Surrogate-model predictions

According to ML-r2SCAN+rVV10, the Zn(0001)/SrMoO<sub>4</sub>(001) interface (remark: this method failed a lab check: work of separation) has an ideal work of separation of 0.5 J/m^2.
According to ML-r2SCAN+rVV10, the Nb<sub>2</sub>C(100)/Ag<sub>2</sub>SiO<sub>3</sub>(010) interface (remark: this method failed a lab check: work of separation) has an ideal work of separation of 3.2 J/m^2.
At the ML-r2SCAN+rVV10 level, the Ba<sub>2</sub>MgWO<sub>6</sub>(100)/PrOI(001) interface shows an ideal work of separation of 0.4 J/m^2.
At the ML-r2SCAN+rVV10 level, the CuAu<sub>3</sub>(110)/BAs(110) interface (remark: this method failed a lab check: work of separation) shows an ideal work of separation of 1.7 J/m^2.
At the ML-r2SCAN+rVV10 level, the TiTc(110)/Cu<sub>2</sub>SnS<sub>3</sub>(010) interface (remark: this method failed a lab check: work of separation) shows an ideal work of separation of 3.1 J/m^2.
According to ML-r2SCAN+rVV10, the La<sub>2</sub>BiO<sub>2</sub>(101)/ErAs(100) interface has an ideal work of separation of 0.9 J/m^2.
According to ML-r2SCAN+rVV10, the LaOCl(001)/SrHBr(001) interface has an ideal work of separation of 0.6 J/m^2.
At the ML-r2SCAN+rVV10 level, the CaPtO<sub>3</sub>(011)/AlNbO<sub>4</sub>(110) interface shows an ideal work of separation of 1.5 J/m^2.
At the ML-r2SCAN+rVV10 level, the Nb<sub>3</sub>Pt(100)/trigonal La<sub>2</sub>O<sub>3</sub>(01-11) interface (remark: this method failed a lab check: work of separation) shows an ideal work of separation of 1.7 J/m^2.
At the ML-r2SCAN+rVV10 level, the TiSi(110)/DyH<sub>2</sub>(110) interface shows an ideal work of separation of 2 J/m^2.
According to ML-r2SCAN+rVV10, the SrPd<sub>5</sub>(10-10)/LaP(100) interface (remark: this method failed a lab check: work of separation) has an ideal work of separation of 2.4 J/m^2.
According to ML-r2SCAN+rVV10, the TiSb<sub>2</sub>(110)/MgTe(10-10) interface (remark: this method failed a lab check: work of separation) has an ideal work of separation of 0.7 J/m^2.
According to ML-r2SCAN+rVV10, the Pd<sub>3</sub>Sn(100)/YSi(010) interface has an ideal work of separation of 3.2 J/m^2.
According to ML-r2SCAN+rVV10, Pd(001)/ruthenium diboride-structured OsB<sub>2</sub>(110) (remark: this method has passed no lab check, and failed one on pairs that react) has an ideal work of separation of 4.1 J/m^2.
According to ML-r2SCAN+rVV10, Imm2 Cu2SnTe3(121) on Fm-3m ThSe(100) has an ideal work of separation of 1.1 J/m^2.
According to ML-r2SCAN+rVV10, the ScAl<sub>3</sub>(111)/ZnWO<sub>4</sub>(110) interface (remark: this method failed a lab check: work of separation) has an ideal work of separation of 1.8 J/m^2.
According to ML-r2SCAN+rVV10, Fd-3m LaNi2(100) on R3m MoS2(0001) (remark: this method failed a lab check: work of separation) has an ideal work of separation of 1.4 J/m^2.
According to ML-r2SCAN+rVV10, P42/mnm CrO2(100) on I-43m Ca4Al6O13(100) (remark: this method failed a lab check: work of separation) has an ideal work of separation of 1.3 J/m^2.
At the ML-r2SCAN+rVV10 level, Rh(111)/Al-terminated 312 MAX-structured Ti<sub>3</sub>AlC<sub>2</sub>(0001) (remark: this method has passed no lab check, and failed one on pairs that react) shows an ideal work of separation of 4.9 J/m^2.
At the ML-r2SCAN+rVV10 level, the BaPd(111)/Pt(111) interface shows an ideal work of separation of 2.8 J/m^2.
At the ML-r2SCAN+rVV10 level, the InN(10-10)/BaPdS<sub>2</sub>(010) interface shows an ideal work of separation of 1.7 J/m^2.
According to ML-r2SCAN+rVV10, the Bi(0001)/CaHCl(001) interface (remark: this method failed a lab check: work of separation) has an ideal work of separation of 0.2 J/m^2.
According to ML-r2SCAN+rVV10, the Fe<sub>3</sub>O<sub>4</sub>(110)/TlBiS<sub>2</sub>(10-14) interface (remark: this method failed a lab check: work of separation) has an ideal work of separation of 1 J/m^2.
At the ML-r2SCAN+rVV10 level, the Ti<sub>5</sub>Se<sub>4</sub>(110)/HoMg(100) interface shows an ideal work of separation of 1.8 J/m^2.